Ru (space group P63/mmc, no. 194), Ni at infinite dilution | ML-r2SCAN | E_sol relative to the pure solute element 0.5 eV
bcc Bi, Ga at infinite dilution | ML-r2SCAN | E_sol relative to the pure solute element 0.4 eV
Sb (space group R-3m, no. 166), Ti at infinite dilution | ML-r2SCAN+rVV10 | E_sol relative to the pure solute element 0.7 eV
fcc Ag, Se at infinite dilution | ML-r2SCAN | E_sol relative to the pure solute element 0.1 eV
As (space group R-3m, no. 166), W at infinite dilution | ML-r2SCAN+rVV10 | E_sol relative to the pure solute element 2.3 eV
Mo (space group Im-3m, no. 229), B at infinite dilution | ML-r2SCAN | E_sol relative to the pure solute element 0.5 eV
Sn (space group I41/amd), dilute La solute | ML-r2SCAN | E_sol relative to the pure solute element -1.6 eV